Crystal & Space group & Case & Functional & Remark & Result \\
\hline
TlCeS2 & R-3m & (02-21) surface, from the bulk band edges & ML-r2SCAN+rVV10 & - & ionization potential 3.78 eV \\
SiSnGe$_{2}$Te$_{4}$ & I222 & - & ML-r2SCAN+rVV10 & - & bulk modulus 27.5 GPa \\
non-crystalline As$_{3}$Te$_{2}$ & - & - & ML-r2SCAN+D3 & a learned potential made the glass & estimated gap without tail states 1.06 eV \\
Li4ZnGePbO7 & P3m1 & - & ML-r²SCAN & - & electronic permittivity 3.76 \\
YPbO (102) surface & P4/nmm & - & ML-RPBE & - & adsorption energy of N by RPBE 0.49 eV \\
Y3MnIn3Ge2 & P-62m & - & ML-r²SCAN & - & bulk modulus 75 GPa \\
Zr$_{3}$Ba$_{2}$O$_{8}$ & C2/m & missing O atom & ML-r2SCAN with HSE06 band edges & further charges may be stable & transition level above valence band (+1/0) 4.34 eV \\
KBaBiWO6 & P21/m & - & ML-r2SCAN0 & without LO-TO splitting & highest zone-center phonon frequency 903 cm⁻¹ \\
LiSr2US5 & Cmc21 & - & ML-r²SCAN & - & mean electron effective mass 10.0 electron masses \\
Tb3CuSnS7 & P63 & Mg on Tb's site & ML-HSE06 & further charges may be stable; 4f levels left out & transition level above valence band (0/-1) 0.53 eV \\
Ag & - & dilute-limit Rh incorporation & ML-r²SCAN & - & heat of solution from its element 0.75 eV \\
Bi3VO7 & P-1 & F on V's site, in the growth that favours it most & ML-r2SCAN with HSE06 band edges & further charges may be stable & formation energy with Fermi level in mid gap 2.55 eV \\